Surrogate-model predictions

Calculations on the Zn–Ag complex (ZnAl–AgAl) in sapphire (alumina) with ML-hybrid DFT (HSE06) yield a binding energy of the complex (positive = bound) for Ag_Al^{×} + Zn_Al^{×} ⇌ (Ag_Al–Zn_Al)^{×} of 0.43 eV.
Calculations on the Sb–Na complex (SbGa–NaGa) in monoclinic gallium oxide with surrogate hybrid DFT (HSE06) yield a binding energy of the complex (positive = bound) for Fermi level at the conduction band minimum of 0.28 eV.
With ML-predicted hybrid DFT (HSE06), we obtain for the Cl–Al complex (ClSe–AlW) in 2H-tungsten diselenide a binding energy of the complex (positive = bound) for Fermi level at the conduction band minimum of 1.67 eV.
With estimated hybrid DFT (HSE06), we obtain for the N–Lu complex (NO–LuHf) in polar orthorhombic hafnium oxide [Pca21, #29] a binding energy of the complex (positive = bound) for Fermi level at the conduction band minimum of -0.39 eV.
With ML-hybrid DFT (HSE06), we obtain for the Mn–Be complex (Mn_i–Be_i) in silicon-I a binding energy of the complex (positive = bound) for Be_i^{•} + Mn_i^{•} ⇌ (Be_i–Mn_i)^{••} of 0.83 eV.
With ML-predicted hybrid DFT (HSE06), we obtain for the B–B complex (BHf–BHf) in monoclinic HZO (HfZrO4) [Pc, #7] (alloy with ordered site occupancy) a binding energy of the complex (positive = bound) for B_Hf′′ + B_Hf′′ ⇌ (B_Hf–B_Hf)′′′′ of 0.69 eV.
With ML-hybrid DFT (HSE06), we obtain for P on Si's site next to Y on Si's site in alpha-quartz SiO2 [P3221] a binding energy of the complex (positive = bound) for neutral pair from neutral constituents of 6.09 eV.
With estimated hybrid DFT (HSE06), we obtain for the K–Y complex (K_i–Y_Ga) in zinc-blende gallium arsenide [F-43m, #216] a binding energy of the complex (positive = bound) for Fermi level at the valence band maximum of 0.12 eV.